## Ac1 B3 Ca4 O10 (Cm, monoclinic)
ML-r²SCAN results
high-frequency relative permittivity: 3.02

## Ta4Nb2Po3Ge3Se6 (P21/c)
ML-r²SCAN results
shear modulus: 26.3 GPa

## Ni3 Sc3 Se8 (Immm, orthorhombic)
ML-r²SCAN results
plasma energy ħω_p: 1.79 eV

## Au3SeF2 (Immm), (010) surface
ML-r²SCAN results
work function Φ: 5.77 eV

## AlAs$_{1-x}$Sb$_x$ (x = 0.1875)–Al$_x$Ga$_{1-x}$As (x = 0.375) heterointerface on a (001) InP substrate
ML-HSE06 with spin–orbit coupling results
remark: this method failed a lab check
conduction band offset ΔE$_c$ (positive if lower in AlAs$_{0.8125}$Sb$_{0.1875}$): -0.09 eV

## stack of two Pt$_2$TlSe$_3$ monolayers
ML-r²SCAN+rVV10 results
remark: this method failed a lab check
work of separation W$_{sep}$: 0.478 J m⁻²

## ScRh$_3$(110)/BaHBr(001) stack
ML-r²SCAN+rVV10 results
remark: this method failed a lab check
W$_{sep}$: 0.96 J m⁻²

## Al1 B2 Mo3 Tc1 Ti4 (Cmcm, orthorhombic)
ML-r²SCAN results
plasma energy ħω_p: 2.94 eV

## (001) Ga5 O4 Ru1 surface (P$\bar{1}$, triclinic)
ML-r²SCAN results
H adsorption energy (r2SCAN): -0.17 eV

## Be4MnSe5 (R3m)
ML-r²SCAN results
electron effective mass: 1.25 m0

## Bi1 Os1 Sb1 (Pmn2$_1$, orthorhombic)
ML-r²SCAN+rVV10 results
E$_{form}$: 0.14 eV per atom

## monolayer MoSe2 on ZrTe2
ML-r²SCAN+rVV10 results
unrelaxed work of separation W$_{sep}$: 0.27 J m⁻²

## Br1 Cl2 Ti1 (Amm2, orthorhombic)
ML-r²SCAN+U+rVV10 results
electron effective mass: 8.4 m0

## Zr(0001)/single-layer MoSe$_2$
ML-r²SCAN+rVV10 with HSE06 band edges results
remark: this method failed a lab check
electron Schottky barrier: 0.72 eV

## Lu2ZrO5 (P21/c)
ML-r²SCAN results
shear modulus: 71 GPa

## RhSi/4H-SiC(0001)
ML-r²SCAN with HSE06 band edges results
remark: this method failed a lab check
electron Schottky barrier: 1.62 eV

## LiSn5Cd4 (P-1), (122) surface
ML-r²SCAN results
work function Φ: 4.07 eV

## amorphous 20.1Al$_2$O$_3$·34.9TiO$_2$·30.9HfO$_2$·14.1La$_2$O$_3$
ML-r²SCAN with HSE06's shift results
remark: a learned potential made the glass; this method failed a lab check
predicted optical band gap E$_g$ from the Tauc plot: 4.51 eV

## film of Fe$_3$C(110) on CdO(100)
ML-r²SCAN+rVV10 with HSE06 band edges results
remark: this method failed a lab check
electron Schottky barrier: -1.01 eV

## Ge1 O8 Sr6 (Fm$\bar{3}$m, cubic), $\mathrm{V_{O}}$ defect, at the allowed chemical potentials that minimize its formation energy
ML-r²SCAN with HSE06 band edges results
remark: further charges may be stable
defect formation energy with E$_F$ halfway between the VBM and CBM: -0.18 eV

## amorphous Sb27Ga13S39Se21
an ML model of a learned potential results
dens.: 4.40 g cm⁻³

## CdCl$_2$(0001)/BaNb$_2$O$_6$(001) stack
ML-r²SCAN+rVV10 results
remark: this method failed a lab check
W$_{sep}$: 0.27 J m⁻²

## film of TaO$_2$(110) on SrGa$_4$O$_7$(110)
ML-r²SCAN+rVV10 with HSE06 band edges results
remark: this method failed a lab check
electron Schottky barrier: 0.37 eV

## RuTi/amorphous SiO$_2$ interface
ML-r²SCAN results
remark: a learned potential made the glass
unrelaxed work of separation: 2.29 J m⁻²